Properties predicted by machine learning for materials that may not exist:

When Na3Cr3TiO8 [R-3m] is calculated with ML-r2SCAN+U and HSE06, the highest polar LO phonon frequency is 704 cm^-1.

We ran ML-DFT-r2SCAN on Mo4Zn [Fmmm] and found that its imaginary dielectric function ε_2 (interband only) at 1 eV is 47.5.

When KNa6SbO6 [R-3m] is calculated with ML-DFT-r2SCAN, the dimensionless Fröhlich coupling strength for electrons is 2.12.

When cubic LaSn3(110)/rhombohedral Bi(0001) is calculated with ML-r2SCAN+rVV10, the Φ(LaSn3) − Φ(Bi) is -0.49 eV.

When Cl on O's site in Ca11Al14O32 [C2] (in the growth that favours it most) is calculated with ML-r2SCAN with HSE06 band edges (remark: further charges may be stable), the formation energy (charge +1, Fermi level at VBM) is -2.69 eV.

We ran ML-HSE06+D3 on Mn5SeS4 [R3m] and found that its cell volume per atom is 21.0 Å³/atom.

We ran ML-DFT-r2SCAN on CaIrMnN [P4/nmm] and found that its volume-specific absorption cross-section σ_abs/V of a small sphere in H₂O (400–700 nm) is 19.1 μm²/μm³.

When La2PtGe2 [C2/m] is calculated with ML-DFT-r2SCAN (remark: probably metallic, and in good metals electrons carry most of the heat), the minimum lattice thermal conductivity is 0.541 W m⁻¹ K⁻¹.